Estimates, from a fitted model

ML-estimated average atomic volume [Å³ per atom]:
manganese bismuth lanthanum sulfide (MnBi3.85La0.15S7): 24.5
AsH10C3I0.97Br0.03: 12.49
CrTeSe6·4H2O: 15.51
LiGePd3: 14.29
C10H24Cl4CuI4S2: 14.13
CoTeH8O8: 8.64
K3VI2O8: 17.35
K3Zn3GeF13: 14.03